Rough figures, taken from calculations and perturbed at random

## baddeleyite-type HfO2, Sc on the Hf sublattice in the first coordination shell of the Li_i defect
approximate HSE06 results
binding energy (positive if they attract) (between neutral defects): 4.89 eV

## 4H-SiC, nearest-neighbour configuration of a single S atom replacing C and a single S atom replacing C
approximate HSE06 results
remark: S_C–S_C(+4) may not be converged
binding energy (positive if they attract) (Fermi level at the valence band's top): -2.08 eV

## beta-Ga2O3, single Al atom replacing Ga adjacent to an interstitial Ga atom
approximate HSE06 results
binding energy of the neutral pair: -0.11 eV